The numbers that follow are not calculations or measurements: all are machine-learned estimates of what the specified method would give. Some random noise has been added.

At the surrogate r2SCAN+rVV10 level, the relaxed separation energy per unit area for the Cr(110)/antifluorite-type Na2O(111) boundary decorated with 9.6 atoms of Si per square nanometre (remark: this method failed a lab check: a work of adhesion's change between two substrates) is 0.9 J/m2.
The surrogate r2SCAN prediction for the separation energy per unit area (after relaxation, impurity kept on the side that minimizes the energy) of Ni(001) on ZrO2(100) (polar orthorhombic hafnia structure) with B at 13.6 atoms per nm² trapped beneath the film (remark: not checked against measurements) is 1.07 J/m².
Next is the Na(110)/C54-type TiSi2(001) interface with 5.1 atoms/nm² of F (remark: not checked against measurements), where surrogate r2SCAN puts the interfacial work of separation at 0.88 J/m².
For the Au(001)/aluminium diboride-type ScB2(10-11) interface with 1.1e15 atoms/cm² of F (remark: this method has passed no lab check, and failed one on pairs that react), we find the surrogate r2SCAN+rVV10 relaxed adhesion energy (work per area to split the interface, minimized over which surface keeps the impurity) to be about 0.5 J/m2.
The value we adopt for the surrogate r2SCAN+rVV10 work of separation of an overlayer of Sn(100) on ZrSiO4(101) (zircon structure) with 6.8e14 atoms/cm² of Cl at the buried interface (remark: this method failed a lab check: a work of adhesion's change between two substrates) is 1.3 J/m2.
According to surrogate r2SCAN+rVV10, the work of separation (relaxed, with the impurity staying on whichever surface gives the lower energy) for Sb(0001)/CoSi2(110) (fluorite structure) with H at a coverage of 1.71 ML between film and substrate (remark: this method has passed no lab check, and failed one on pairs that react) equals about 0.8 J/m².
In surrogate r2SCAN, the work of separation (relaxed separated slabs minus the joined interface, per unit area, with the impurity on its preferred side) associated with HfO2(001) (baddeleyite structure) covered first with F at a coverage of 0.67 ML and then with Pt(111) (remark: not checked against measurements) is 1.9 J/m2.
Checked the surrogate r2SCAN+rVV10 relaxed adhesion energy (work per area to split the interface, minimized over which surface keeps the impurity) for the TiAl(101)/fluorite-type CaF2(111) interface with 5.9 atoms/nm² of Si (remark: this method failed a lab check: a work of adhesion's change between two substrates) and got 0.3 J/m².
Here the relaxed work of adhesion for the Mo(110)-on-HfO2(111) (baddeleyite structure) interface carrying F at 12.3 atoms per nm² (remark: not checked against measurements) is given by surrogate r2SCAN as 0.48 J/m2.
Method: surrogate r2SCAN; property: impurity-modified work of separation; structure: the Cd(0001)/Al-ended AlB2(0001) (aluminium diboride structure) boundary decorated with a sheet density of 1.1e15 H atoms per cm² (remark: not checked against measurements); value: about 0.29 J/m².
The table lists the surrogate r2SCAN relaxed separation work for Pd(001) on wolframite-type InTaO4(-111) with Mg at 8.4 atoms per nm² where the two meet (remark: not checked against measurements) as 1.8 J/m2.
As for the interface between V(110) and Hf-ended SrHfO3(101) (orthorhombic perovskite structure) containing 5.3e14 atoms/cm² of N (remark: this method failed a lab check: a work of adhesion's change between two substrates), the work of separation (relaxed, with the impurity staying on whichever surface gives the lower energy) with surrogate r2SCAN+rVV10 comes out at 1.6 J/m².
The predicted relaxed film-substrate work of separation for the Al3Sc(111)/CrB-type NbB(010) interface with a sheet density of 4.8e14 O atoms per cm² (remark: this method has passed no lab check, and failed one on pairs that react), using surrogate r2SCAN+rVV10, is 3.27 J/m2.
The table lists the surrogate r2SCAN+rVV10 interfacial work of separation (both surfaces relaxed, impurity retained by the one that binds it more strongly) for the interface between Re(0001) and TaN-ended TaN(11-21) (ε-TaN structure) containing 7.6 atoms/nm² of C (remark: this method has passed no lab check, and failed one on pairs that react) as about 3.41 J/m².
Using surrogate r2SCAN, we find that the relaxed separation energy per unit area for Ag(001) on rutile-type IrO2(100) with 3.5 atoms/nm² of B between them (remark: not checked against measurements) is about 0.4 J/m2.
In this work, the separation energy per unit area (after relaxation, impurity kept on the side that minimizes the energy) for the interface between La(111) and CaF2(110) (fluorite structure) containing S at 12.9 atoms per nm² (remark: this method failed a lab check: a work of adhesion's change between two substrates) at the surrogate r2SCAN+rVV10 level is 0.3 J/m2.
Surrogate r2SCAN+rVV10 puts the relaxed separation work (lower of the values for leaving the impurity on the film or on the substrate) for Sn(100) in contact with C49-type TiSi2(001) across an interface containing Al at a dose of 9.5e14 cm^-2 (remark: this method has passed no lab check, and failed one on pairs that react) at 1.5 J/m2.
Surrogate r2SCAN relaxed separation energy per unit area for the Ag(111)/SiO2(111) (α-cristobalite structure) interface with Ti impurities at 1.4e15 cm⁻² (remark: not checked against measurements): 2.3 J/m².
